Surrogate-model predictions

zinc-blende GaAs, W on Ga's site next to interstitial H
functional: ML-estimated HSE06
binding energy (positive if they attract) (W_Ga(+1) + H_i(-1) → W_Ga–H_i(0)): 1.16 eV